Surrogate-model predictions

Within surrogate HSE06, iron replacing an aluminum atom next to germanium in place of one aluminum atom in α-Al2O3 (remark: shallow levels aren't counted) is found to have a ε(+1/0) − E_V of 3.65 eV.
A complex of an yttrium atom occupying a hafnium site and a chromium interstitial in monoclinic HfO2 was studied in ML-predicted HSE06 (remark: shallow levels aren't counted), where its -2/-3 charge-state transition energy above the VBM equals 5.67 eV.
A complex of an Au atom occupying a C site and a Pt_Si substitution in 3C-SiC was studied in ML-HSE06 (remark: shallow levels aren't counted), where its location of ε(-1/-2) above the valence band edge equals 1.92 eV.
Within estimated HSE06, a C atom at an interstitial site beside a Li_Ga substitution in wurtzite GaN (remark: shallow levels aren't counted) is found to have a transition level above valence band (+2/+1) of 0.42 eV.
An interstitial Li atom next to an interstitial vanadium atom in ZnO was studied in ML-estimated DFT-HSE06 (remark: shallow levels aren't counted), where its (4+/3+) defect level above the top of the valence band equals 0.82 eV.
Mg substituting for C paired with a Cl interstitial in diamond was studied in ML-HSE06 (remark: shallow levels aren't counted), where its transition level above valence band (+1/0) equals 1.97 eV.
Si substituting for Zr paired with a Ni interstitial in monoclinic ZrO2 was studied in ML-HSE06 (remark: shallow levels aren't counted), where its ε(+3/+2) referenced to the valence band edge equals 1.07 eV.
Be substituting for Ga and O at an interstitial site on neighbouring sites in β-Ga2O3 was studied in ML-HSE06 (remark: shallow levels aren't counted), where its transition level above valence band (0/-1) equals 2.22 eV.